crystal, symmetry, theory, result
triclinic Sr₅Mn₆Ni₄O₂₀, P1̄, ML-r2SCAN meta-GGA, volume 11.4 A^3/atom
hexagonal Hf₃Zn₄Ti₂, P6̄2m, ML-r2SCAN meta-GGA, Poisson coefficient 0.275
Y7TiGeW7O32, P1, ML-HSE06 hybrid DFT, net magnetic moment μ 0.042 Bohr magnetons per atom
monoclinic Y₄RuSeAs₂, Pm, ML-r²SCAN+rVV10, spectral width of the indefinite-permittivity range 0.000 eV
Yb3Sc4AgGe4, C2/m, ML-r2SCAN meta-GGA, CIELAB lightness L* 74.8
orthorhombic HoAgTeS, Cmm2, ML-r2SCAN meta-GGA, F_vib including zero-point energy at 200 K -13.3 meV atom⁻¹
NiTe28Mo8Rh7Se4, Pm, ML-r2SCAN meta-GGA, imaginary dielectric function ε2 (interband only) at 0.75 eV 13.3
cubic FeAuRhGa, F4̄3m, ML-r2SCAN meta-GGA, imaginary dielectric function ε2 (interband only) at 2 eV 15.8